Surrogate-model predictions

Within ML-predicted r2SCAN+rVV10, Pmmn Cu3Sn(001) on Fm-3m HgF2(111) (remark: this method failed a lab check: work of separation) is found to have a work of separation of 1.3 J/m². Within ML-predicted r2SCAN+rVV10, hexagonal Ru₇B₃(101̄0)/bcc Mo(110) is found to have a work of separation of 5.4 J/m².